Estimated by a model fitted to DFT

Calculations on P-6m2 WN(0001) on P63/mcm Nb5N6(0001) with surrogate r2SCAN+rVV10 yield a work of separation of 3.8 J/m².